Machine-learning estimates, not calculations

Crystal	Method	Remark	W_sep [J/m^2]
cubic TiC(100) deposited on cubic NbIr3(100)	ML-estimated r2SCAN+rVV10	-	4.09
tetragonal Zr3Te(110) deposited on hexagonal MoC(10-11)	ML-estimated r2SCAN+rVV10	-	4.27
tetragonal MoO2(001) deposited on cubic LaPb3(100)	ML-estimated r2SCAN+rVV10	-	1.89
P63/mmc AuSn(0001) on R-3c Ga2O3(0001)	ML-estimated r2SCAN+rVV10	this method failed a lab check: work of separation	1.05
hexagonal Ru(10-11) deposited on tetragonal Hf5Te4(100)	ML-estimated r2SCAN+rVV10	-	2.91
orthorhombic GeF2(100) deposited on tetragonal AgAlS2(110)	ML-estimated r2SCAN+rVV10	-	0.41
orthorhombic SrTa2O6(100) deposited on orthorhombic ZrGeTe4(010)	ML-estimated r2SCAN+rVV10	-	0.34
cubic Mo3Si(100) deposited on cubic Co(100)	ML-estimated r2SCAN+rVV10	-	4.85